Rough figures, taken from calculations and perturbed at random.

Density functional theory with approximate r²SCAN puts the energy of segregation per defect for a 2-fold supercell of the Σ7(123) GB in Mo with S_Mo at the tight site at -2.3 eV.
Based on approximate r²SCAN, the pair binding energy ((Mg_Hf–S_O) (q = +4) formed from Mg_Hf (q = 0) + S_O (q = +4), positive if bound) for the (Mg_Hf + S_O) complex in m-HfO2 (remark: Mg_Hf–S_O(+4) may not be converged) is estimated at about 4.20 eV.
If you need the work of separation (WoS) for Bi2Se3 (0001) (R-3m) on a Li3Sb (111) (Fm-3m) substrate, approximate r2SCAN+rVV10 gives 0.46 J/m2.
With approximate HSE06, the hole barrier from Si0.5Ge0.5 into Ge for the interface between the Si0.5Ge0.5 film and the Ge(001) substrate (remark: the alloy is an ordered stand-in) is about 0.05 eV.
Note on migration of the In interstitial in β-Si3N4 (q = +1): ΔEm ([0 0 1] direction) with approximate r²SCAN is 0.36 eV.
Q: What is the approximate r²SCAN change in ΔEv and ΔEc (GaAs − Ge) for C substituting for Ge at the interface between GaAs and the Ge(110) substrate (1.46×10¹⁴ per cm²)? A: 0.03 eV.
[approximate r²SCAN] The minimum segregation energy for molybdenum in rhodium at 500 K is -0.16 eV.
We report the approximate r²SCAN segregation energy E_seg from the In0.5Al0.5As interior for interstitial F at the In0.5Al0.5As/In0.5Ga0.5As(001) interface (1.44×10¹⁴ per cm²) as -0.1 eV.
With approximate HSE06, the pair binding energy (neutral defects, positive if bound) for Cl on O's site next to In on Zn's site in wurtzite ZnO (P63mc) is -0.1 eV.
In approximate HSE06+SOC, the change in electron barrier height (ΔΦB,n) associated with B for Si in plane 5 (site 2, with 4 Si as neighbours) at a contact of amorphous Ti0.50Si0.50 on Si, sample 20 is 1.39 eV.
